ML-DFT-r2SCAN gives Fe4Mo5 (space group I4/mmm) an ωp of 3.4 eV.

ML-DFT-r2SCAN predicts that MgZr3Ti (space group C2/m) has an ωp of 2.1 eV.

ML-DFT-r2SCAN predicts that AlZn2Rh3 (space group Cmmm) has an ωp of 6.2 eV.

ML-r2SCAN+rVV10 predicts that EuMn2P2 (space group P-3m1) has an ωp of 0.9 eV.

ML-DFT-r2SCAN predicts that V2ScHf (space group P4/mmm) has an ωp of 2.5 eV.

ML-DFT-r2SCAN gives Ni2FeZn2MnMg6P6 (space group Ibam) an ωp of 1.5 eV.

ML-DFT-r2SCAN predicts that CaAu3Sc (space group Pmmm) has an ωp of 4.7 eV.

ML-DFT-r2SCAN predicts that PtFeNb14 (space group P4/mmm) has an ωp of 5.1 eV.

ML-DFT-r2SCAN predicts that Au2Ag2In9La11 (space group I4mm) has an ωp of 2.1 eV.

ML-DFT-r2SCAN gives Ga2Sc4C (space group I4/mmm) a ħω_p (r²SCAN) of 1.3 eV.

ML-DFT-r2SCAN predicts that Mg5NbTi4 (space group P4/mmm) has an ωp of 2.9 eV.

ML-DFT-r2SCAN gives Pd2Co3Zn (space group R-3m) an ωp of 5.7 eV.